Machine-learned estimates follow: all values approximate what the named method would give, and none is a calculation or measurement. Some random noise has been added.

Based on ML-DFT (r2SCAN), the dopant segregation energy (best interface site relative to the semiconductor interior, negative if the interface is preferred) for the Cr interstitial at the interface that Si (001) forms with a-Nb2O5 (remark: an idealized interface; a learned potential made the glass) is estimated at about 0.4 eV.
In the ML-hybrid DFT (HSE06) description of the complex formed by substitutional cadmium on the germanium site and an interstitial lithium atom in zinc blende Si₀.₅Ge₀.₅ (atomically ordered alloy), the binding energy (positive if they attract) (between neutral defects) is about 1.4 eV.
Next is the complex formed when H at an interstitial site joins a vacancy decorated with two Be on adjacent substitutional sites in Si, where ML-hybrid DFT (HSE06) puts the trapping energy (energy released when the neutral cluster binds one more neutral interstitial) at 2.63 eV.
Evaluating the interfacial segregation energy for a single Hf interstitial at the plane of contact between V3Pt and Ge (111) (remark: an idealized interface) with ML-DFT (r2SCAN) gives -2.5 eV.
Our ML-DFT (r2SCAN) estimate of the interface segregation energy (lowest-energy interface site minus semiconductor bulk site) for the Bi_Si substitutional defect at the SiGe (110) face beneath a layer of IrGa (relaxed from COD 1523837) (remark: an idealized interface) is -1.3 eV.
What does ML-hybrid DFT (HSE06) give for the capture energy (drop in energy on adding one neutral interstitial to the neutral cluster) of an interstitial S atom attached to the dopant-decorated vacancy BV in diamond-cubic Ge? 3.8 eV.
For a sulfur–chromium defect pair (S_Ge–Cr_Si) in zinc-blende Si0.5Ge0.5 (an ordered alloy), ML-hybrid DFT (HSE06) gives the complex binding energy (neutral pair from neutral constituents, > 0 is attractive) as 2.6 eV.
Within the ML-hybrid DFT (HSE06) approximation, the complex binding energy for neutral defects (energy released on pairing) for a Si–O defect pair (Si_Cu–O_i) in cuprite Cu2O takes the value about 3.21 eV.
Applied to Nb (110) bonded to Ta2C (01-11) with 3.4e14 F atoms per square centimetre in between (remark: this method has passed no lab check, and failed one on pairs that react), ML-r²SCAN+rVV10 gives the work of adhesion (energy per area to part the interface into relaxed surfaces, leaving the impurity where the energy is lower) as 2.59 J m-2.
The ML-DFT (r2SCAN) number for the best-site segregation energy of an interface between ErSi and Ge (001) containing an extra Mn atom between lattice sites (remark: an idealized interface) is -2.6 eV.
In ML-hybrid DFT (HSE06), the E_bind (neutral pair from neutral constituents, isolated defects minus complex) associated with a pair made of a Zr vacancy and an As substitutional on Hf in monoclinic HZO (HfZrO₄) (Pc, No. 7, an ordered alloy) is 4.2 eV.
For a system consisting of the S<sub>Ge</sub>-Ba<sub>Ge</sub> associate in α-Ge, the ML-hybrid DFT (HSE06) pairing energy (neutral defects, isolated defects minus complex) is 2.90 eV.
Density functional theory with ML-hybrid DFT (HSE06) puts the complex binding energy for neutral pair from neutral constituents (positive if bound) for interstitial Li next to interstitial Nb in diamond-cubic Ge (Fd-3m) at 0.9 eV.
Applied to a F_O-Nb_i pair in ceria (CeO2), ML-hybrid DFT (HSE06) gives the binding energy (positive if they attract) (between neutral defects) as 0.4 eV.
